Estimates, from a fitted model

# ML-estimated electron affinity χ [eV]; ML-estimated hardness [GPa]; ML-estimated Debye temperature [kelvins]; ML-estimated band gap [eV]; ML-estimated highest optical mode frequency [wavenumbers]
Zn0.6Sn1.4N2 = 4.4 10.5 440 1.44 673
AgSiS2 = 3.6 1.99 240 3.01 582
CsCa0.98Tm0.02Cl2.34Br0.66 = 1.0 0.51 200 7.56 266
CuIn0.2Al0.8Te2 = 3.5 2.34 220 1.78 323
K3NiBr5 = 4.1 0.67 150 2.21 234
IF = 4.7 1.11 140 2.18 415
Na2GeSeS2 = 2.7 1.39 230 2.79 415